Learned estimates of DFT results for possibly hypothetical materials (not simulated directly):

PbMn(SO4)2 [P43212] / ML-r2SCAN+U / maximum local magnetic moment: 4 μB
thallium chromium iron oxide (Tl2Cr6Fe2O21) [Ima2] / ML-r2SCAN+U+rVV10 / Debye-averaged speed of sound: 2.6 km/s
Ba4Mg(GeN2)4F2(011) [P2_1/c], from the bulk band edges / ML-HSE06 hybrid DFT / electron affinity χ: 0.2 eV
La2PtIn3 intermetallic [P6_3/mmc] / ML-r2SCAN meta-GGA / density of states at the Fermi energy including spin-orbit interaction: 0.55 per eV per atom